Machine-learning estimates, not calculations

Task: estimate the estimated HSE06 result for Hf at a site normally held by Zn with the C-on-Se substitution as its nearest neighbour in cubic ZnSe.
Answer: binding energy when E_F lies at mid-gap 2.08 eV

Task: estimate the ML-predicted HSE06 result for a nearest-neighbor pair of a sulfur atom occupying a nitrogen site and a gallium atom occupying a silicon site in beta-Si3N4.
Answer: binding energy evaluated at the conduction band's bottom -0.53 eV

Q: What does ML-estimated HSE06 give for a nearest-neighbor pair of an extra, interstitial Ni atom and a Nb_Ga substitution in beta-Ga2O3?
A: The complex binding energy for total charge +2 is -0.22 eV.

Q: What does ML-HSE06 give for Cd on Si's site next to Cd on Si's site in α-quartz SiO2?
A: The binding energy of the neutral pair is 2.18 eV.